Machine-learning estimates, not calculations

{"compound": "tetragonal hafnium oxide (001) grown on magnesium silicon nitride (010)", "method": "ML-r2SCAN+rVV10", "work of separation [J/m²]": 3.05}
{"compound": "copper(110) grown on Sr2Ru3O10(100)", "method": "ML-r2SCAN+rVV10", "work of separation [J/m²]": 1.78}
{"compound": "iridium(100) grown on cesium fluoride (110)", "method": "ML-r2SCAN+rVV10", "remark": "this method failed a lab check: work of separation", "work of separation [J/m²]": 0.7}
{"compound": "Cmcm Zr3AlN(001) on Pm-3m CsBr(110)", "method": "ML-r2SCAN+rVV10", "remark": "this method failed a lab check: work of separation", "work of separation [J/m²]": 0.77}